Estimates only: a machine-learned model predicted what each named method would give, and no value below is a calculation or measurement. Some random noise has been added.

The estimated r2SCAN data give the relaxed interfacial work of separation for an overlayer of Pd(001) on polar orthorhombic hafnia-type HfO2(210) with 11.4 atoms/nm² of B at the buried interface (remark: not checked against measurements) as 1.2 J/m².
For the Pt(111)/La2O3(0001) (A-type sesquioxide structure) interface after the addition of 4.3e14 atoms/cm² of H (remark: this method failed a lab check: a work of adhesion's change between two substrates), the estimated r2SCAN+rVV10 relaxed film-substrate work of separation is 1.2 J/m2.
Note on the Sb(0001)/CuAl2-type W2B(101) interface after the addition of H at 13.8 atoms per nm² (remark: not checked against measurements): relaxed film-substrate work of separation with estimated r2SCAN is about 0.3 J/m².
The relaxed interfacial work of separation obtained with estimated r2SCAN for Mo(110) on Si-ended CoSi(111) (FeSi structure) with 3.0 atoms/nm² of F where the two meet (remark: not checked against measurements) is 2.5 J/m².
The work of separation after relaxation obtained with estimated r2SCAN+rVV10 for the Bi(0001)/HfO2(110) (polar orthorhombic hafnia structure) interface after the addition of F impurities at 1.2e15 cm⁻² (remark: this method failed a lab check: a work of adhesion's change between two substrates) is 1.6 J/m².
As for the Ag(111)/TaN-ended ε-Fe2N-type Ta2N(-12-11) stack with 2.9 Zr atoms per square nanometre between the layers (remark: this method has passed no lab check, and failed one on pairs that react), the work of separation with estimated r2SCAN+rVV10 comes out at about 2.7 J/m2.
[estimated r2SCAN] The work of separation (relaxed, with the impurity staying on whichever surface gives the lower energy) for tungsten carbide-type MoC(10-10) covered first with S at 0.20 monolayer coverage and then with Pd(001) (remark: not checked against measurements) is 2.12 J/m².
Note on In(101)/Nb-ended 211 MAX-type Nb2AlC(0001) with 8.0e14 atoms/cm² of B between film and substrate (remark: this method has passed no lab check, and failed one on pairs that react): relaxed film-substrate work of separation with estimated r2SCAN+rVV10 is about 2.47 J/m2.
Turning to a film of Ag(001) on Sr-ended orthorhombic perovskite-type SrHfO3(010) with C at 3.0 atoms per nm² at the interface (remark: not checked against measurements), the estimated r2SCAN relaxed work of adhesion amounts to 0.0 J/m².
Entry for Sn(100) on ε-TaN-type TaN(10-11) with 10.8 B atoms per square nanometre trapped beneath the film (remark: this method has passed no lab check, and failed one on pairs that react): estimated r2SCAN+rVV10 relaxed separation work (lower of the values for leaving the impurity on the film or on the substrate) = 1.5 J/m².
For reference, the estimated r2SCAN+rVV10 separation energy per unit area (after relaxation, impurity kept on the side that minimizes the energy) for the Nb(110)/PtCoO2(01-12) (delafossite structure) stack with H at an areal density of 2.2 nm^-2 between the layers (remark: this method has passed no lab check, and failed one on pairs that react) is 3.95 J/m2.
The entry for Rh(111) deposited over 6.9 atoms/nm² of S on LiF(001) (rock salt structure) (remark: not checked against measurements) records the estimated r2SCAN work of separation (relaxed, with the impurity staying on whichever surface gives the lower energy) as 0.1 J/m².
The relaxed work of separation (cost per unit area of detaching the film, with the impurity on the more favourable face) that estimated r2SCAN assigns to a layer of Ir(111) on a substrate of tetragonal zirconia-type ZrO2(101) with H at a dose of 2.2e14 cm^-2 sandwiched between them (remark: not checked against measurements) is 0.8 J/m2.
Estimated r2SCAN+rVV10 predicts the work of separation (relaxed separated slabs minus the joined interface, per unit area, with the impurity on its preferred side) for a film of Ta(110) on SrF2(111) (fluorite structure) with 8.7e14 F atoms per square centimetre at the interface (remark: this method failed a lab check: a work of adhesion's change between two substrates) to be 0.6 J/m².
Entry for the Ta(110)/Al-ended Ti2AlN(0001) (211 MAX structure) interface with Cl at 0.50 monolayer coverage (remark: this method has passed no lab check, and failed one on pairs that react): estimated r2SCAN+rVV10 relaxed work of adhesion = 0.31 J/m2.
For Ni(001) on TiO2-ended cubic perovskite-type SrTiO3(001) with S at 2.6 atoms per nm² between them (remark: this method failed a lab check: a work of adhesion's change between two substrates), estimated r2SCAN+rVV10 gives the work of separation as 0.6 J/m².
The estimated r2SCAN value of the relaxed interfacial work of separation for X2 oxyorthosilicate-type Y2SiO5(001) covered first with 1.2e15 Zr atoms per square centimetre and then with Ni(001) (remark: not checked against measurements) is 1.5 J/m2.
Going by estimated r2SCAN, the film-substrate work of separation (including relaxation, with the impurity remaining on the surface where it is more stable) for the interface between Ga(010) and WSi2(001) (molybdenum disilicide structure) containing H impurities at 6.5e14 cm⁻² (remark: not checked against measurements) should be 1.5 J/m2.
